# Estimates from a network trained on simulations for real and hypothetical materials (not first-principles results)

| compound | symmetry | theory | result |
|---|---|---|---|
| CdZr(SO4)3 | R3c | ML-DFT (r2SCAN) | average phonon frequency 498 cm^-1 |
| HfNi5B2 | Immm | ML-DFT (r2SCAN) | energy by which FM order is favored over the best competing order 1 meV per magnetic atom |
| Y11Zn9Ni2Rh2 | Pc | ML-DFT (r2SCAN) | Pugh's ratio B/G 2.23 |
| Ti10ZnCo6CuNi14 | P-4m2 | ML-DFT (r2SCAN) | mean atomic volume 12.1 A^3/atom |